A fitted model's guesses (not simulated directly)

1. amorphous Ge0.14Si0.05As0.36S0.45: ML-HSE06 (remark: a learned potential made the glass) estimated gap without tail states 2.4 eV
2. Ba2 O7 P1 V1 (space group P-1): ML-r²SCAN shear modulus 23 GPa
3. hexagonal Hf5Si3 (10-10) deposited on orthorhombic magnesium germanium nitride (100): ML-r2SCAN+rVV10 (remark: this method failed a lab check) work of separation 3.4 J/m²
4. orthorhombic yttrium fluoride (010) deposited on cubic silicon (110): ML-r2SCAN+rVV10 with HSE06 band edges valence offset (film less substrate) -6.5 eV
5. ScAl3(BO3)4 (space group R32): ML-r²SCAN (remark: without LO-TO splitting) highest zone-center phonon 1349 cm-1
6. Fe2P2O7 (space group C2/m): ML-HSE06 electronic permittivity 3.0
7. amorphous Ge0.46As0.23Se0.31: ML-r2SCAN+rVV10 (remark: a learned potential made the glass) formation energy 0.0 eV/atom
8. 1L tin disulfide/copper (100) interface: ML-r2SCAN+rVV10 unrelaxed work of separation 3.9 J/m²
9. La2Pt2Pb (space group P4/mbm), (201) surface: ML-r²SCAN adsorption energy of COOH by r2SCAN -1.7 eV
10. junction between calcium stannate and bismuth scandate, strained to BaSnO3 (001): an ML model of a dielectric-dependent hybrid + SOC (remark: this method failed a lab check) electron barrier from the first layer into the second 0.5 eV
11. Ba9 N2 P3 Rh1 (space group P2221): ML-r2SCAN+rVV10 estimated band gap 0.9 eV
12. ScPd on top of germanium (110): ML-r2SCAN with HSE06 band edges (remark: this method failed a lab check) electron barrier 0.4 eV